Q: What does ML-HSE06 hybrid DFT give for Lu2SiCl2 in R-3m?
A: The estimated band gap is 0.4 eV.

Q: What does ML-r²SCAN+rVV10 with HSE06 band edges give for Pm-3m VTc(110) on R3m GeTe(11-20) (remark: this method failed a lab check)?
A: The n-type barrier height is 0.5 eV.

Q: What does ML-HSE06 on a learned potential's paths give for interstitial copper (Cu_i) diffusion in CuBS2 in I-42d (ion charge: 1, path: the easiest)?
A: The migration energy is 0.1 eV.

Q: What does ML-r²SCAN with HSE06 band edges give for a vanadium vacancy (Vac_V) in Zn2V2O7 in C2/c (in the growth that favours it most) (remark: further charges may be stable)?
A: The energy of defect formation with the Fermi level at the gap centre is 5.6 eV.

Q: What does ML-r2SCAN meta-GGA give for Al/Ni site exchange in Cs4Al3Si12Ni3Ge14 in F-43m (charge: 0)?
A: The formation energy of a close antisite pair is 1.6 eV.

Q: What does ML-r2SCAN meta-GGA give for the crystalline tungsten carbide–a-SiO2 interface (remark: a learned potential made the glass; this method failed a lab check)?
A: The effective work function is 4.2 eV.

Task: estimate the ML-DD-RSH-CAM result for a substitutional sulfur impurity at the nitrogen site (SN) in Hf2GeN4 in R-3 (remark: further charges may be stable).
Answer: (+/0) defect level above the top of the valence band 3.4 eV

Q: What does ML-r²SCAN+rVV10 give for Sb2Se2S(100) surface in C2/m?
A: The E_vac − E_VBM is 5.4 eV.

Task: estimate the ML-r²SCAN+rVV10 result for C4H3IN2O in P21/c.
Answer: conduction-band effective mass 4 mₑ

Task: estimate the ML-r²SCAN with HSE06's shift result for amorphous Sn52Ta43B5 oxide (remark: a learned potential made the glass; this method failed a lab check).
Answer: estimated Tauc optical gap 3.9 eV

Q: What does ML-r2SCAN meta-GGA give for a neutral N vacancy in Nb4In3As3N2 in P63/mmc (N-rich)?
A: The E_f is 2.8 eV.

Q: What does ML-HSE06 on a learned potential's paths give for barium vacancy (V_Ba) diffusion in Ba2CrBiO7 in P-1 (ion charge: 2, path: the easiest)?
A: The migration energy is 1.3 eV.

Q: What does ML-r2SCAN meta-GGA give for Fe4Pd3W4Au in Cm?
A: The incompressibility is 220 GPa.

Q: What does ML-r2SCAN meta-GGA give for BaCuSi(10-11) surface in P63/mmc?
A: The work function φ is 2.7 eV.

Q: What does ML-r2SCAN meta-GGA give for Ag2AlBiO4 in I-4?
A: The estimated band gap is 1.6 eV.

Q: What does ML-r2SCAN meta-GGA give for the TaNb–a-Al2O3 interface (remark: a learned potential made the glass)?
A: The unrelaxed work of adhesion is 3.0 J/m².